Estimated by a model fitted to DFT

With ML-HSE06, we obtain for N on O's site next to interstitial K in cubic Sc2O3 (Ia-3) (remark: shallow levels aren't counted) a (0/+1) CTL above the VBM of 1.86 eV.
With ML-estimated HSE06, we obtain for Sb_{Zr}-La_{Zr} in ordered Hf0.5Zr0.5O2 (Pc) (alloy in an ordered configuration) (remark: shallow levels aren't counted) a (−2/0) CTL above the VBM of 4.07 eV.
With ML-predicted HSE06, we obtain for Li_{i}-F_{O} in wurtzite BeO (P63mc) (remark: shallow levels aren't counted) a (−2/0) CTL above the VBM of 8 eV.
Calculations on Ti_{Ga}-Be_{Ga} in ZB GaAs with estimated HSE06 (remark: shallow levels aren't counted) yield a (−1/0) CTL above the VBM of 0.94 eV.